# Approximate values from a learned model for known or invented materials (not simulated directly)

a-Ge-Te-Sb-Se (34 at.% Te, 19 at.% Sb and 8 at.% Se, balance Ge) by an ML model of a learned potential → mass density 5.46 g/cm^3
YAl3N4 (Cm), point defect Cd_Al by an ML model of the study of a defect (r2SCAN, against HSE06's band edges) (remark: further charges may be stable) → energy of formation of the defect with the Fermi energy at the gap centre, in the growth limit that favours it 0.92 eV
AcRhC2 (P4_1) by ML-B3LYP → E_form -0.39 eV per atom
Sr2Hf7O16 (R-3), (07-72) surface, from the bulk band edges by ML-r2SCAN → VBM depth below vacuum 6.70 eV
CaLaAlGeO6 (R3), point defect V_O^{0}, μ_O at the O-rich limit by ML-r2SCAN → E_form 5.58 eV
Zr2Nb3Ru (P63/mmc), neutral Ru vacancy, Ru-rich by ML-r2SCAN → E_form 3.90 eV
Ra3MoO6 (P21/c), F on O's site, in the growth that favours it most by ML-r2SCAN with HSE06 band edges (remark: further charges may be stable) → defect formation energy with E_F halfway between the VBM and CBM -1.09 eV
PbTiO3/LaAlO3 on KTaO3(001) by an ML model of a dielectric-dependent hybrid with spin–orbit coupling (remark: this method failed a lab check) → electron barrier from PbTiO3 into LaAlO3 1.82 eV
a-SiO2/a-HfO2 heterostructure with a ternary oxide interlayer of 75 cation% B and 25 cation% Ta by ML-r2SCAN (remark: a learned potential made the glass; this method failed a lab check; the HfO2 is largely crystalline) → gate threshold voltage shift -0.218 V
Cr(SeO3)F (P2_1/c), (100) facet, from the bulk band edges by ML-r2SCAN+U → VBM depth below vacuum 7.71 eV
CrCaO4 (P6_122) by ML-r2SCAN+U, with HSE06's ε∞ → static dielectric constant 7.8
ordered Cs0.875K0.125Mg0.875Cd0.125As (Cm) by ML-r2SCAN and r2SCAN+rVV10 → static dielectric constant 12.8
Y2AgZn16 (R3m) by ML-r2SCAN → electron-phonon resistivity at 300 K 21.2 μΩ cm
N2TeSe2 (C2/m) by ML-r2SCAN+rVV10 → m_h* 0.77 m₀
Cd3FeNb8O24 (P2) by ML-r2SCAN+U → electron band mass 3.3 m₀
Rh2In3Sb (Pn-3m), point defect V_Rh^{0}, μ_Rh at the Rh-rich limit by ML-r2SCAN → E_form 1.04 eV
TiNb8CdGa7Fe7Ru8 (I4/m) by ML-r2SCAN → E_form -0.32 eV per atom
MgTiRuSn (F-43m), (331) facet, from the bulk band edges by ML-r2SCAN → VBM depth below vacuum 3.85 eV
Pb (001) bonded to WO3 (001) by ML-r2SCAN+rVV10 with HSE06 band edges → n-SBH 0.26 eV
Sc4InN3 (P63/mmc) by ML-r2SCAN+rVV10 → estimated bandgap energy 0.00 eV
P-6m2 WC(10-10) on Cmcm Ca3VN3(010) by ML-r2SCAN+rVV10 (remark: this method failed a lab check) → work of interfacial separation 1.33 J/m2
CsNa2La3Si2S10 (P-1) by ML-r2SCAN+rVV10 (remark: without LO-TO splitting) → ω_max(Γ) 563 cm⁻¹
Sr4PdAg (C2/c), (100) facet by ML-PBEsol → surface energy σ 0.45 J/m2
GaAs/Al0.4375Ga0.5625As on InAs(001) by ML-HSE06 with spin–orbit coupling (remark: this method failed a lab check) → hole barrier from GaAs into Al0.4375Ga0.5625As 0.23 eV
solid solution of boron in nickel at a temperature of 600 K by ML-r2SCAN → segregation free energy at grain boundaries (ΔF_seg) -1.62 eV
CaLa3Y24Zr8 (I-4m2) by ML-r2SCAN → E_form 0.08 eV per atom
Cs6Mg2Si5Sb7As3 (Pnnm), point defect Mn_Si by an ML model of the study of a defect (r2SCAN, against HSE06's band edges) (remark: further charges may be stable) → energy of formation of the defect with the Fermi energy at the gap centre, in the growth limit that favours it 0.90 eV
TlSmNp2O8 (P6_3/mmc) by ML-r2SCAN → ε_∞ 5.49
Fe3Li7 (P4/mmm) by ML-r2SCAN+rVV10 → rigidity modulus 15.7 GPa
schafarzikite-type NiSb2O4 by ML-r2SCAN+U (remark: without LO-TO splitting) → ω_max(Γ) 740 cm⁻¹
monolayer SnSe2 on Rh(110) by ML-r2SCAN+rVV10 with HSE06 band edges (remark: this method failed a lab check) → n-SBH 0.26 eV
AlAs0.5625Sb0.4375/GaAs0.5Sb0.5 on InP0.75Sb0.25(001) by ML-HSE06 with spin–orbit coupling (remark: this method failed a lab check) → electron barrier from AlAs0.5625Sb0.4375 into GaAs0.5Sb0.5 -0.46 eV